Properties predicted by machine learning for possibly hypothetical materials (not first-principles results)

Formula	Symmetry	Case	Method	Formation enthalpy [eV]
PdAuSi2	No. 4	neutral Pd vacancy (VPd), μ_Pd at the Pd-rich limit	ML-r2SCAN	1.82